Surrogate-model predictions

According to estimated HSE06, substitutional Fe on the Zr site as a nearest neighbour of the Be_Zr substitutional defect in ZrSiO4 (I41/amd) has a reaction energy gain for Be_Zr(-2) + Fe_Zr(-2) → Be_Zr–Fe_Zr(-4) of -0.98 eV.
According to surrogate HSE06, the Co interstitial next to a single P atom replacing Si in zinc-blende SiGe (an ordered alloy) has a complex binding energy for total charge 0 of 0.31 eV.
At the estimated HSE06 level, a complex of Sn replacing a Hf atom and a Fe atom at an interstitial site in monoclinic HfO2 shows a fixed-charge binding energy (q = -2) of 0.39 eV.
At the estimated HSE06 level, Si substituting for B as a nearest neighbour of one Co atom in an interstitial position in bulk hexagonal BN shows a charge-neutral pair binding energy of 2.54 eV.
According to surrogate HSE06, B on C's site next to Ti on C's site in diamond has a defect-pair binding energy for B_C(-1) + Ti_C(0) → B_C–Ti_C(-1) of -0.91 eV.
At the ML-HSE06 level, the Al_Ga-Si_As complex in zinc-blende GaAs (F-43m) shows an association energy for Al_Ga(0) + Si_As(-1) → Al_Ga–Si_As(-1) of -0.1 eV.
According to estimated HSE06, the Cl-on-P substitution paired with Zr on the Ga sublattice at nearest-neighbour distance in zinc-blende GaP (F-43m) has a binding energy of the pair in charge state 0 of 0.89 eV.
At the ML-HSE06 level, Lu on Ga's site next to interstitial Ga in β-Ga2O3 shows a fixed-charge binding energy (q = +3) of 0.3 eV.
According to surrogate HSE06, N on O's site next to interstitial Na in HfZrO4 (Pc) (an ordered alloy) has a stabilization energy of the pair in N_O(-1) + Na_i(+1) → N_O–Na_i(0) of 0.3 eV.
According to estimated HSE06, the P_O substitutional defect adjacent to one S atom in place of a host O atom in θ-Al2O3 has a binding energy (positive if they attract) (P_O(+1) + S_O(0) → P_O–S_O(+1)) of 1.21 eV.
According to ML-HSE06, a nearest-neighbor pair of a carbon interstitial and tantalum at a zirconium site in monoclinic ZrO2 has a binding energy for all-neutral constituents of 1.61 eV.
According to estimated HSE06, interstitial Ge immediately neighbouring the Co interstitial in diamond-cubic Ge has a binding energy (positive if they attract) (Fermi level at the conduction band's bottom) of 0.7 eV.
At the ML-estimated HSE06 level, a nearest-neighbor pair of a Nb_Sn substitution and a C_O substitution in rutile SnO2 shows a neutral binding energy of 1.38 eV.
According to ML-estimated HSE06, Be on In's site next to C on O's site in bixbyite In2O3 has an energy lowering upon pairing, Be_In(-1) + C_O(+4) → Be_In–C_O(+3) of 3.05 eV.
At the ML-HSE06 level, the Ag_C-As_C complex in 4H-SiC shows a reaction energy gain for Ag_C(-2) + As_C(+1) → Ag_C–As_C(-1) of 0.79 eV.
According to ML-HSE06, Fe on Ga's site next to La on Ga's site in hexagonal GaN has a fixed-charge binding energy for Fe_Ga(0) + La_Ga(+1) → Fe_Ga–La_Ga(+1) of 0.44 eV.